Estimates, from a fitted model

Each compound, then its ML-estimated band gap [eV]
Pb0.8Ge0.2O | 2.51
Pnma FeCoO3 | 1.36
Cs2Se6Sb2Ge | 1.54
Ama2 LiLaGeS4 | 3.19
WS0.82Se1.18 | 1.80
C2 Na4Mg(GeO3)2 | 4.55
KAg2.76Cu0.24Se2 | 0.97
HfSi66 | 0.96
P-3m1 LuBiO3 | 2.81
Rb3PbBr5 | 3.62
P31m GeTl2O3F2 | 3.16
Cu6Ru6O24H12 | 1.71
Ca0.99La0.01CO3 | 6.94
P4Mg5Au6 | 1.00
CaTiV2O8 | 2.61
CrAg(AsTe3)2 | 0.19
K1.95Rb0.05Hg3Sn2S8 | 2.44
Cs0.5Rb0.5YbZnS3 | 2.63
Ba0.96Eu0.04Li2SnS4 | 2.88
MgCl1.7F0.3 | 7.67
Cu0.55Ag0.4InS0.06Te1.94 | 0.90
Mo0.69W0.31S0.96Se1.04 | 1.72
Cs3Tl3Sb2Te9 | 0.74
Ba2PInO6 | 3.97